Surrogate-model predictions

| Formula | Space group | Case | Method | Remark | Result |
|---|---|---|---|---|---|
| theta-Al2O3 | C2/m | F on O's site next to Te on O's site | estimated HSE06 | shallow levels aren't counted | transition level (1+/1−) above Ev 5.66 eV |
| wurtzite aluminum nitride | P6_3mc | P dopant on a N site complexed with a Ca dopant on an Al site (P_N–Ca_Al) | surrogate HSE06 | shallow levels aren't counted | transition level (4+/3+) above Ev 0.63 eV |